Neural-network predictions for known or invented materials (not first-principles results)

Calculations on amorphous La56Ga36Sc8 oxynitride with 20% N with an ML model of a learned potential yield a dens. of 5.43 g cm⁻³.

Calculations on Si0.21As0.32Te0.31Se0.16 glass with an ML model of a learned potential yield a dens. of 4.24 g cm⁻³.

With an ML model of a learned potential, we obtain for SiSrTaOxNy glass (Si:Sr:Ta = 82:13:5, O:N = 67:33) a dens. of 3.18 g cm⁻³.

With an ML model of a learned potential, we obtain for Al0.63Sc0.23Ti0.1Si0.04O1.57 glass a dens. of 3.22 g cm⁻³.